Estimated by a model fitted to DFT

monoclinic hafnium dioxide [P2_1/c], Hf-site Si adjacent to Hf-site Na
functional: ML-estimated HSE06
remark: shallow levels aren't counted
transition level above valence band (0/-1): 0.9 eV